Machine-learning estimates, not calculations

Compound, Theory, Remark, Work of separation [J/m²]
film of orthorhombic SrSi₆N₈(100) on rhombohedral B(101̄1), ML-predicted r2SCAN+rVV10, -, 4.89
film of chalcopyrite AgAlTe₂(101) on tetragonal CaO₂(001), ML-predicted r2SCAN+rVV10, -, 0.38
film of orthorhombic WTe₂(001) on tetragonal HfH₂(101), ML-predicted r2SCAN+rVV10, -, 0.75
film of CsCl-type YAg(111) on FeB-type TiB(101), ML-predicted r2SCAN+rVV10, -, 2.81
film of face-centered cubic Pt(110) on orthorhombic YGe₃(010), ML-predicted r2SCAN+rVV10, -, 5.12
film of orthorhombic SrCO₃(101) on rhombohedral Ga₂O₃(011̄2), ML-predicted r2SCAN+rVV10, -, 1.06
Zn(0001)/MgWO₄(010) stack, ML-predicted r2SCAN+rVV10, this method failed a lab check: a work of adhesion's change between two substrates, 0.36
film of cubic Sr₃SnO(100) on cubic Ca₃BiN(100), ML-predicted r2SCAN+rVV10, this method failed a lab check: work of separation, 1.05
Fm-3m Rh(111) on Pm-3m TbHg(110), ML-predicted r2SCAN+rVV10, -, 3.76
film of tetragonal TaMoN(001) on monoclinic Ni₅Ge₃(110), ML-predicted r2SCAN+rVV10, -, 1.9
Cmcm YGe3(021) on Fm-3m TbN(100), ML-predicted r2SCAN+rVV10, this method failed a lab check: work of separation, 1.36
film of tetragonal TeO₂(110) on rhombohedral Bi₂Te₃(0001), ML-predicted r2SCAN+rVV10, -, 0.19
Fm-3m CoSi2(111) on Pbcn W2C(111), ML-predicted r2SCAN+rVV10, -, 4.12
film of cubic ScNiBi(110) on cubic ScPdSb(100), ML-predicted r2SCAN+rVV10, -, 1.68
film of orthorhombic Nb₃B₄(001) on hexagonal Ru(0001), ML-predicted r2SCAN+rVV10, -, 4.93
film of hexagonal NbN(101̄2) on orthorhombic NbB(010), ML-predicted r2SCAN+rVV10, -, 4.17
P4/mbm YB4(100) on Fm-3m PtIn2(111), ML-predicted r2SCAN+rVV10, -, 2.09
film of cubic AuZn(100) on orthorhombic Sr₃P₄(110), ML-predicted r2SCAN+rVV10, this method failed a lab check: work of separation, 1.39
film of body-centered cubic W(110) on rhombohedral ZnPtF₆(011̄2), ML-predicted r2SCAN+rVV10, this method failed a lab check: work of separation, 1.68
Pnma Co2Si(100) on Fm-3m LiCl(100), ML-predicted r2SCAN+rVV10, this method failed a lab check: work of separation, 0.98
film of cubic LaZn(110) on trigonal Ni₂In₃(011̄1), ML-predicted r2SCAN+rVV10, -, 2.13
film of CsCl-type HoRh(100) on monoclinic NbSb₂(101̄), ML-predicted r2SCAN+rVV10, -, 2.72
P-6m2 NbN(10-11) on Fm-3m Rh2P(100), ML-predicted r2SCAN+rVV10, -, 4.78
film of cubic ScSb(100) on cubic LuMg(100), ML-predicted r2SCAN+rVV10, -, 1.91
film of cubic TmMg(100) on tetragonal CaHCl(001), ML-predicted r2SCAN+rVV10, this method failed a lab check: work of separation, 0.61
film of cotunnite-type BaH₂(001) on cubic YNiBi(100), ML-predicted r2SCAN+rVV10, -, 1.24
C2221 BaNb2O6(010) on P2/c ScNbO4(110), ML-predicted r2SCAN+rVV10, -, 0.91
Ni(111)/Co-ended CoSi(111) stack, ML-predicted r2SCAN+rVV10, "this method has passed no lab check, and failed one on pairs that react", 4.12
R-3m TlBiTe2(0001) on P-31m PbSb2O6(11-20), ML-predicted r2SCAN+rVV10, -, 0.39
Cu(001)/Pb-ended PbTiO₃(100) stack, ML-predicted r2SCAN+rVV10, this method failed a lab check: a work of adhesion's change between two substrates, 0.86
Fd-3m MgCu2(110) on Im-3m Cs(110), ML-predicted r2SCAN+rVV10, -, 0.77
film of orthorhombic BaAg₂(011) on cubic KCl(100), ML-predicted r2SCAN+rVV10, this method failed a lab check: work of separation, 0.39